Estimates for ideal, clean interfaces

Pnma LaRhO3 (001)/Pnma Sb2Se3 (101) interface / ML-predicted r2SCAN+rVV10 / work of separation: 0.8 J/m²
Pb (001)/La-ended La2SiO5 (010) (X1 oxyorthosilicate type) / ML-predicted r2SCAN+rVV10 (remark: this method failed a lab check: a work of adhesion's change between two substrates) / work of separation: 0.53 J/m²
Im-3m W (100)/Pm-3m MgAu (110) interface / ML-predicted r2SCAN+rVV10 / work of separation: 3.05 J/m²
Cmcm YGe3 (010)/Pm-3n Nb3Te (100) interface / ML-predicted r2SCAN+rVV10 / work of separation: 3.27 J/m²
Pm-3m LuPd (110)/Fm-3m Ir2P (110) interface / ML-predicted r2SCAN+rVV10 / work of separation: 3.75 J/m²
P21/m TiS3(001) on P-421m BaS3(001) / ML-predicted r2SCAN+rVV10 / work of separation: 0.19 J/m²
P63/mmc Ru (0001)/P42/mnm Ti2N (210) interface / ML-predicted r2SCAN+rVV10 / work of separation: 4.72 J/m²
Fm-3m ScS (100)/Cmc21 Rb2Se3 (010) interface / ML-predicted r2SCAN+rVV10 (remark: this method failed a lab check: work of separation) / work of separation: 0.52 J/m²
P63/mmc Co (10-10)/P-421m AgYTe2 (100) interface / ML-predicted r2SCAN+rVV10 (remark: this method failed a lab check: work of separation) / work of separation: 1.67 J/m²
Pnma Cr3C2 (001)/P-43m Cu3NbSe4 (100) interface / ML-predicted r2SCAN+rVV10 (remark: this method failed a lab check: work of separation) / work of separation: 1.81 J/m²
Im-3m Cr (100)/R-3m KNdTe2 (10-11) interface / ML-predicted r2SCAN+rVV10 (remark: this method failed a lab check: work of separation) / work of separation: 0.76 J/m²
P42/mnm TaO2(100) on Fm-3m PaAs(100) / ML-predicted r2SCAN+rVV10 / work of separation: 1.74 J/m²